# ML estimates for real and hypothetical materials

I41/amd Mg2NF(001) on P42/mnm SnO2(100) by ML-r²SCAN+rVV10 with HSE06 band edges → valence band offset Ev(Mg2NF) − Ev(SnO2) 2.03 eV